ML-DFT (r2SCAN) predicts that the interface between Ni3Si and c-BN(001) has an energy per unit interface area of 4.11 J/m2.
ML-DFT (r2SCAN) predicts that the interface between Co and β-Ga2O3(001) has an energy per unit interface area of 2.64 J/m2.
ML-DFT (r2SCAN) gives the interface between TaAl3 and ZnSe(001) an energy per unit interface area of 0.97 J/m2.
ML-DFT (r2SCAN) gives Pt2Si on InP(110) an energy per unit interface area of 0.75 J/m2.
ML-DFT (r2SCAN) gives VCoSi on β-Ga2O3(100) an energy per unit interface area of 1.38 J/m2.
ML-DFT (r2SCAN) gives the interface between ZrOs and GaP(001) an energy per unit interface area of 0.57 J/m2.
ML-DFT (r2SCAN) gives the interface between LaRh2 and CdZnTe2(001) an energy per unit interface area of -0.23 J/m2.
ML-DFT (r2SCAN) gives the interface between LaCu2 and AlN(10-10) an energy per unit interface area of 1.34 J/m2.
ML-DFT (r2SCAN) gives the interface between ErH2 and β-Ga2O3(100) an energy per unit interface area of -4.10 J/m2.
ML-DFT (r2SCAN) gives the interface between Ca5Si3 and GaAs(110) an energy per unit interface area of -0.61 J/m2.
ML-DFT (r2SCAN) gives the interface between NiSb and BeTe(110) an energy per unit interface area of 0.98 J/m2.
ML-DFT (r2SCAN) predicts that the interface between ZrW2 and InAs(001) has an energy per unit interface area of 0.20 J/m2.
ML-DFT (r2SCAN) predicts that TiZn3 on ZnO(0001) has an energy per unit interface area of -1.06 J/m2.
ML-DFT (r2SCAN) predicts that the interface between ScIr2 and GaN(0001) has an energy per unit interface area of 0.74 J/m2.
ML-DFT (r2SCAN) gives the interface between TiAl3 and Ge(111) an energy per unit interface area of 1.00 J/m2.
ML-DFT (r2SCAN) predicts that the interface between ErSb and AlP(001) has an energy per unit interface area of 0.67 J/m2.
ML-DFT (r2SCAN) gives Ni2In on GaN(000-1) an energy per unit interface area of 1.10 J/m2.
ML-DFT (r2SCAN) predicts that the interface between AuIn2 and ZnO(0001) has an energy per unit interface area of 1.02 J/m2.
ML-DFT (r2SCAN) predicts that LaS on Si(001) has an energy per unit interface area of 0.95 J/m2.
ML-DFT (r2SCAN) predicts that Ti4P3 on Si(110) has an energy per unit interface area of 1.14 J/m2.
ML-DFT (r2SCAN) gives the interface between Pd3B and ZnO(0001) an energy per unit interface area of 1.17 J/m2.
ML-DFT (r2SCAN) gives the interface between Cu and GaAs(001) an energy per unit interface area of 1.19 J/m2.
ML-DFT (r2SCAN) gives Ta2AlC on AlGaSb2(001) an energy per unit interface area of 1.15 J/m2.
ML-DFT (r2SCAN) predicts that the interface between MgY and ZnO(10-10) has an energy per unit interface area of -6.63 J/m2.
ML-DFT (r2SCAN) gives the interface between ScIn3 and α-Ga2O3(0001) an energy per unit interface area of -2.73 J/m2.
ML-DFT (r2SCAN) predicts that Ti2Ga3 on Si(110), with segregated B has an energy per unit interface area of 0.67 J/m2.
ML-DFT (r2SCAN) predicts that Hf5Sn3 on Si(001), with segregated Te has an energy per unit interface area of 0.44 J/m2.
ML-DFT (r2SCAN) gives the interface between Rh3Se8 and InAlAs2(001) an energy per unit interface area of 0.50 J/m2.
ML-DFT (r2SCAN) gives the interface between ZrRh3 and AlSb(110) an energy per unit interface area of 0.01 J/m2.
ML-DFT (r2SCAN) predicts that the interface between V3Pd and AlN(0001) has an energy per unit interface area of 2.26 J/m2.
ML-DFT (r2SCAN) gives the interface between Ni3Sb and CdZnTe2(110) an energy per unit interface area of 0.77 J/m2.
ML-DFT (r2SCAN) predicts that the interface between Ti2AlN and GaAs(110) has an energy per unit interface area of -0.35 J/m2.